Learned estimates of DFT results for possibly hypothetical materials (not calculations).

ML-r2SCAN+rVV10 run on Al–Te–Se glass (14 at.% Al, 29 at.% Te and 57 at.% Se) (remark: a learned potential made the glass) finished: tensile modulus = 19.1 GPa
ML-r2SCAN+rVV10 run on BiNbSiOx glass (Bi:Nb:Si = 70:21:9) (remark: a learned potential made the glass) finished: tensile modulus = 52.0 GPa
ML-r2SCAN+rVV10 run on amorphous In34Ge13Se21Te32 (remark: a learned potential made the glass) finished: tensile modulus = 30.5 GPa
ML-r2SCAN+rVV10 run on amorphous La77C23 at 2.454 g/cm³ (remark: a learned potential made the glass) finished: tensile modulus = 47.1 GPa